amorphous In0.6Si0.21Al0.19O1.6 / ML-r2SCAN with HSE06's shift (remark: a learned potential made the glass; this method failed a lab check) / predicted E_Tauc 3.06 eV